Read every value below as a machine-learned estimate of what the stated method would give, not as a calculation or measurement. Some random noise has been added.

Surrogate r2SCAN+rVV10 puts the relaxed work of separation (impurity left on the energetically preferred surface) for the Pt(111)/CaF2(111) (fluorite structure) boundary decorated with Cl at a coverage of 0.31 ML (remark: this method failed a lab check: a work of adhesion's change between two substrates) at about 0.4 J/m2.
This section concerns a single Be2V defect in Ge (Fd-3m) after capturing Nb at an interstitial site (remark: all defects neutral), whose interstitial-to-cluster binding energy in surrogate HSE06 is about 2.9 eV.
Checked the surrogate HSE06 defect-pair binding energy for the Co-on-Si substitution in the first coordination shell of O on the Si sublattice in SiGe (F-43m) (remark: all defects neutral) and got 1.2 eV.
Note that the surrogate r2SCAN bulk-to-interface transfer energy (dopant energy at the best interface site minus that in the semiconductor) for substitutional Mg on the Si site at the interface between Ga and Si(110) (remark: an idealized interface) is -1.7 eV.
For Cu at an interstitial site directly beside the Si_S substitutional defect in ZnS (remark: all defects neutral), surrogate HSE06 gives the pair binding energy as 3.1 eV.
With the surrogate r2SCAN functional, the relaxed separation energy per unit area for a film of Ag(111) on Hf-ended HfB2(0001) (aluminium diboride structure) with an amount of Cl equivalent to 0.44 ML at the interface (remark: not checked against measurements) works out to about 0.11 J/m2.
Within surrogate HSE06, the defect-pair binding energy for substitutional As on the Si site immediately neighbouring Te occupying one N site in β-Si3N4 (remark: all defects neutral) comes to 1.7 eV.
Applied to one Mg atom in place of a host Si atom at the interface that Si(110) forms with ZrVSi (remark: an idealized interface), surrogate r2SCAN gives the solute segregation energy (energy with the dopant at its preferred interface site less that with it in the semiconductor) as -3.1 eV.
At the surrogate HSE06 level, the neutral-pair binding energy for a pair of adjacent defects in germanium comprising an interstitial Mn atom and a single Sn atom replacing Ge is about 0.49 eV.
The pairing energy (isolated neutral defects minus neutral pair, positive if bound) for the first-neighbour pair formed by an interstitial C atom and Bi substituting for O in rutile TiO2, according to surrogate HSE06, is -0.1 eV.
For interstitial Hf and B substituting for Si in adjacent positions in the silicon lattice, surrogate HSE06 gives the neutral-pair binding energy as about 1.5 eV.
As for Si substituting for W adjacent to a single S interstitial in bulk 2H-WS2, the defect-pair binding energy (all species neutral, positive for attraction) with surrogate HSE06 comes out at 0.2 eV.
The table lists the surrogate r2SCAN+rVV10 work of separation (relaxed separated slabs minus the joined interface, per unit area, with the impurity on its preferred side) for V(110) on MgAl2O4(001) (spinel structure) with B at a dose of 6.9e14 cm^-2 between them (remark: this method failed a lab check: a work of adhesion's change between two substrates) as 1.2 J/m2.
The entry for the TiGe2 (C54)/Ge(111) interface with Mg on the Ge sublattice (remark: an idealized interface) records the surrogate r2SCAN interface segregation energy as -1.50 eV.
The surrogate r2SCAN data give the work of separation after relaxation for the Au(001)-on-FeSi-type CoSi(110) interface carrying 8.6 Ti atoms per square nanometre (remark: not checked against measurements) as 3.2 J/m2.
